Estimates from a network trained on simulations:

## trigonal CaLaTmScSiGe [P3m1, #156], (10-10) facet
ML-r2SCAN meta-GGA results
work function Φ: 2.68 eV

## amorphous Te68S27Sb5
ML-r2SCAN+rVV10 results
remark: a learned potential made the glass
energy of formation ΔEf: 0.09 eV atom⁻¹

## BaLa2O4 [I-42d], (211) surface
ML-r2SCAN meta-GGA results
surface energy per unit area: 0.87 J/m²

## monoclinic KLa2Ta5Al4O22 [C2/c, #15]
ML-HSE06 hybrid DFT results
predicted band gap Eg: 5.07 eV

## hexagonal BaMgGe [P6_3/mmc, #194], (0001) facet, from the bulk band edges
ML-HSE06 hybrid DFT results
ionisation energy: 1.72 eV

## Sc3SbK2 [R-3m]
ML-r2SCAN meta-GGA results
bulk resistivity at room temperature: 61 μΩ cm

## UNi2Tl [Fm-3m]
ML-r2SCAN meta-GGA results
predicted band gap Eg: 0.00 eV

## monoclinic CdAlSbS [Cc, #9]
ML-r2SCAN and r2SCAN+rVV10 results
static k value: 10.9

## monoclinic Cu2Ga2GeSiS8 [C2, #5]
ML-HSE06 hybrid DFT results
predicted band gap Eg: 2.55 eV

## triclinic RbGaGe4Mo2Se15 [P-1, #2]
ML-r2SCAN meta-GGA results
bulk modulus B: 15.3 GPa

## amorphous HfO2-BaO (34 mol% BaO, balance HfO2)
ML-r2SCAN+rVV10 results
remark: a learned potential made the glass
gravimetric density: 7.66 g cm⁻³

## amorphous B88Y12 at 2.199 g/cm³
ML-r2SCAN+rVV10 results
remark: a learned potential made the glass
modulus of elasticity: 224 GPa

## MgSnN2 [I-42d], N vacancy
ML-HSE06 hybrid DFT results
remark: further charges may be stable
transition level ε(+1/0) measured from the VBM: 2.16 eV

## tetragonal BaLa2ZnO5 [I4/mcm, #140], substitutional K on the Ba site, defect formation energy minimized over growth conditions
ML-r2SCAN with HSE06 band edges results
remark: further charges may be stable
formation energy (EF = Eg/2): -0.71 eV

## hexagonal titanium [P6_3/mmc, #194], dilute-limit Mn incorporation
ML-r2SCAN meta-GGA results
enthalpy of solution from the pure element: 0.12 eV

## Ag2NiZn4Al3 [P-4m2]
ML-r2SCAN meta-GGA results
Drude plasma energy ħΩ_p: 6.37 eV